Estimates for ideal, clean interfaces

Task: estimate the ML-estimated r2SCAN+rVV10 result for tetragonal Ba2Nb5O9 (001) on top of W (110) [Im-3m].
Answer: work of separation 2 J/m2

Task: estimate the ML-estimated r2SCAN+rVV10 result for Im-3m Fe(111) on Fm-3m Rh2P(111).
Answer: work of separation 4.35 J/m2

Task: estimate the ML-estimated r2SCAN+rVV10 result for cubic YIr2 (100) on top of tetragonal Ga2AsP (001) [zincblende (100)] (remark: this method failed a lab check: work of separation).
Answer: work of separation 3.37 J/m2

Q: What does ML-estimated r2SCAN+rVV10 give for P3121 BaZnO2(10-10) on P-3m1 Nd2O3(01-11)?
A: The work of separation is 1.51 J/m2.

Q: What does ML-estimated r2SCAN+rVV10 give for P42/mnm IrO2(100) on P4/mmm NbRu(101)?
A: The work of separation is 4.89 J/m2.

Q: What does ML-estimated r2SCAN+rVV10 give for Al(001) on NbB(010) (CrB structure) (remark: this method has passed no lab check, and failed one on pairs that react)?
A: The work of separation is 3.47 J/m2.

Q: What does ML-estimated r2SCAN+rVV10 give for Pm-3m FeCo(110) on I4mm BaSrTi2O6(100) [perovskite (110)] (remark: this method failed a lab check: work of separation)?
A: The work of separation is 1.52 J/m2.

Q: What does ML-estimated r2SCAN+rVV10 give for orthorhombic LaFeO3 (100) on top of orthorhombic SrTa2O6 (100)?
A: The work of separation is 2.62 J/m2.